Crystal & Space group & Method & Shear modulus μ [GPa] \\
\hline
Mg$_{2}$Sr$_{3}$Zn & P4/mmm & ML-r2SCAN & 14.4 \\